Properties predicted by machine learning for real and hypothetical materials (not first-principles results)

[ML-r2SCAN+rVV10 with HSE06 band edges] Ta(110) coating on SrO-terminated SrTiO3(001) (cubic perovskite type): electron barrier = -0.1 eV
[ML-r2SCAN+U] PaCo2Cs2O6 (space group P21/m, #11): shear modulus = 21 GPa
[ML-r2SCAN and HSE06] CuNaF3 (space group P21/c, #14): static dielectric constant = 6.4
[ML-r2SCAN meta-GGA] Fe (space group Fm-3m, #225), dilute V impurity: heat of solution from its element = -0.4 eV